README: all listed values are machine-learned estimates of what the stated method would give and should not be cited as calculations or measurements. Some random noise has been added.

For the work of separation after relaxation for the Fe(110)/ZrO2(001) (baddeleyite structure) junction incorporating 1.3e15 atoms/cm² of Cl (remark: this method failed a lab check: a work of adhesion's change between two substrates), the surrogate r2SCAN+rVV10 value is 0.27 J/m².
Going by surrogate r2SCAN+rVV10, the interfacial work of separation for Sn(100) in contact with LiF(001) (rock salt structure) across an interface containing 7.0e14 Cl atoms per square centimetre (remark: this method failed a lab check: a work of adhesion's change between two substrates) should be about 0.18 J/m2.
The surrogate r2SCAN value of the relaxed adhesion energy (work per area to split the interface, minimized over which surface keeps the impurity) for the Sb(0001)/AlN(11-20) (wurtzite structure) boundary decorated with a sheet density of 8.4e14 F atoms per cm² (remark: not checked against measurements) is 0.2 J/m².
The entry for an interface holding 9.0 atoms of P per square nanometre between Ta(110) and wurtzite-type BeO(11-20) (remark: not checked against measurements) records the surrogate r2SCAN work of separation (relaxed, with the impurity staying on whichever surface gives the lower energy) as 0.4 J/m2.
The surrogate r2SCAN number for the separation energy per unit area (after relaxation, impurity kept on the side that minimizes the energy) of the interface between Au(001) and NaCl(110) (rock salt structure) containing B at 0.62 monolayer coverage (remark: not checked against measurements) is 0.2 J/m².
If you need the work of separation for a film of Rh(001) on zircon-type ZrSiO4(101) with an amount of N equivalent to 0.56 ML at the interface (remark: this method failed a lab check: a work of adhesion's change between two substrates), surrogate r2SCAN+rVV10 gives 1.0 J/m².
